La₂Zn₃GaSi₄ in P-4m2, tetragonal by ML-r2SCAN meta-GGA -> transverse sound speed 2.45 km/s
VP₂S₆ in P1, triclinic, absolute temperature 300 K by ML-r2SCAN+rVV10 -> tunnelling percent of conductivity 1.5
Nb2AuIn in I4/mmm by ML-r2SCAN meta-GGA -> resistivity times mean free path along worst axis 16.7 ×10⁻¹⁶ Ω m²
Y₁₁FeAl₂₀O₄₈ in F222, orthorhombic by ML-r2SCAN meta-GGA -> largest clamped film e31f 0.117 C/m²